Output of a DFT surrogate for known or invented materials.

formula  space group  case  theory  remark  result
Mn2HfO6  P-31m, trigonal  -  ML-r2SCAN+U  -  formation enthalpy -2.55 eV/atom
fcc Cu(110)/cubic K2Se(111) interface  -  -  ML-r2SCAN+rVV10 with HSE06 band edges  this method failed a lab check  Schottky barrier Φn 0.39 eV
amorphous Si64Zr22Y14 oxynitride with 66% N  -  -  ML-r2SCAN+rVV10  a learned potential made the glass  formation energy -1.94 eV/atom
Be2MgZrS5  Cmc21, orthorhombic  -  ML-r2SCAN+rVV10  without LO-TO splitting  highest phonon wavenumber at q = 0 (without LO–TO splitting) 619 cm^-1
BaTiSi13As11  P42, tetragonal  temperature: 300  ML-r2SCAN  -  Tr(κL)/3 of the isotopically pure material at 300 K (BTE, r2SCAN functional) 3.5 W/(m·K)
AlAs0.6875P0.3125/Al0.5Ga0.5As0.5625Sb0.4375 on InP(110)  -  -  ML-HSE06 + spin-orbit coupling  this method failed a lab check  hole barrier from the first layer into the second layer -0.64 eV
ScInTeO6  P321, trigonal  -  ML-r2SCAN+rVV10  -  predicted energy gap 3.23 eV
MnZnNi8HPd6  Pm, monoclinic  -  ML-r2SCAN  -  plasma energy ħω_p 4.43 eV
melt-quenched amorphous Sr0.58Si0.26Y0.16O1.34  -  -  ML-r2SCAN  a learned potential made the glass  formation energy -3.24 eV/atom
melt-quenched amorphous SiAlOxNy (Si:Al = 61:39, O:N = 81:19)  -  -  ML-r2SCAN+rVV10  a learned potential made the glass  elastic modulus (E) 121 GPa
ZrPtIn  P-62c  -  ML-r2SCAN  -  plasma energy ħω_p 1.72 eV
monolayer PtTe2 on Nb(110)  -  -  ML-r2SCAN+rVV10  -  unrelaxed interfacial cleavage energy 2.02 J/m2
RaGa4Ge2As2O14  I-4, tetragonal  -  ML-HSE06  without LO-TO splitting  highest phonon wavenumber at q = 0 (without LO–TO splitting) 909 cm^-1
MnAu3Ga  Cmcm  -  ML-r2SCAN, quasi-harmonic to first order  -  r²SCAN orientation-averaged coefficient of linear thermal expansion at 300 K 18.4 ppm/°C
(131)-oriented GdCr2Ag3Se6 surface  C2/m, monoclinic  from the bulk band edges  ML-r2SCAN+rVV10  -  valence band maximum below the vacuum level 5.09 eV
K2(HCO3)F·H2O  P21/m, monoclinic  -  ML-r2SCAN  -  effective mass of a hole (m*h) 18.4 m₀
B1 MgO(100)/tetragonal ZnGa2Te4(100)  -  -  ML-r2SCAN+rVV10 with HSE06 band edges  -  hole barrier from the film into the substrate -0.60 eV
Ca5Al8In5Ge6Pd4  Pmmn, orthorhombic  -  ML-r2SCAN  -  formation enthalpy -0.59 eV/atom
Be5Sb2Te4  I41/amd  Li on Be's site  an ML model of the study of a defect (r2SCAN+rVV10, against HSE06's band edges)  further charges may be stable  energy of formation of the defect with the Fermi energy at the gap centre, in the growth limit that favours it 0.19 eV
MgZrCd3Ag2Hg2Se9  P-1  -  ML-r2SCAN and r2SCAN+rVV10  -  low-frequency dielectric constant 14.0
amorphous SiO2/HfO2 with an oxide layer of 75% Ag and 25% Li  -  -  ML-r2SCAN  a learned potential made the glass; this method failed a lab check; the HfO2 is largely crystalline  Vth shift -0.979 V
melt-quenched amorphous Sn0.57Si0.21Zn0.12In0.1O1.83  -  -  ML-r2SCAN+rVV10  a learned potential made the glass  volumetric mass density 5.63 g/cc
(210)-oriented Mn2Ga4IrPd surface  Cmmm, orthorhombic  -  ML-RPBE  -  nitrogen adsorption energy calculated with the RPBE functional 0.31 eV
Ca impurity in Ni at T = 400 K  -  -  ML-r2SCAN  -  ΔG_seg at grain boundaries -1.65 eV